Surrogate-model predictions

Crystal, Method, Remark, Work per unit area to separate the interface into two free surfaces [J/m²]
Ta(110) (Im-3m)/Bi2Al4O9(010) (Pbam) interface, ML-predicted r2SCAN+rVV10, this method failed a lab check: work of separation, 2
Pm-3m NdCd(110) on Fm-3m ScSb(100), ML-predicted r2SCAN+rVV10, -, 1.4
Fm-3m Al(111) on Pm-3m TbZn(100), ML-predicted r2SCAN+rVV10, -, 2.5
ThRh3(111) (Pm-3m)/MgCu2(111) (Fd-3m) interface, ML-predicted r2SCAN+rVV10, -, 3.6
P6/mmm ScB2(10-11) on P4/mmm NbRu(111), ML-predicted r2SCAN+rVV10, -, 4
Mo2N(101) (I41/amd)/Cu3Ge(100) (Pmmn) interface, ML-predicted r2SCAN+rVV10, -, 3.9
CuAu3(111) (Pm-3m)/CaSe(100) (Fm-3m) interface, ML-predicted r2SCAN+rVV10, this method failed a lab check: work of separation, 0.9
TiSi2(010) (Fddd)/Cu3Al(001) (Pmmn) interface, ML-predicted r2SCAN+rVV10, -, 2.7
CsHgF3(110) (Pm-3m)/Ga2Se3(010) (Cc) interface, ML-predicted r2SCAN+rVV10, -, 0.8
NiGe(001) (Pnma)/NbP(001) (I41md) interface, ML-predicted r2SCAN+rVV10, -, 3.6
RbSmO2(0001) (R-3m)/SrAu2O4(100) (I41/a) interface, ML-predicted r2SCAN+rVV10, -, 0.9
IrO2(101) (P42/mnm)/CdSnP2(110) (I-42d) interface, ML-predicted r2SCAN+rVV10, this method failed a lab check: work of separation, 1.8
Dy(0001) (P63/mmc)/W2C(010) (Pbcn) interface, ML-predicted r2SCAN+rVV10, -, 4.3
Ti2GaC(0001) (P63/mmc)/ZrH2(101) (I4/mmm) interface, ML-predicted r2SCAN+rVV10, -, 3.1
Sc2Si2O7(010) (C2/m)/Rb2TeCl6(111) (Fm-3m) interface, ML-predicted r2SCAN+rVV10, -, 0.6
Pmmn Ag3Sn(001) on R-3m NaRhO2(10-14), ML-predicted r2SCAN+rVV10, this method failed a lab check: work of separation, 1.3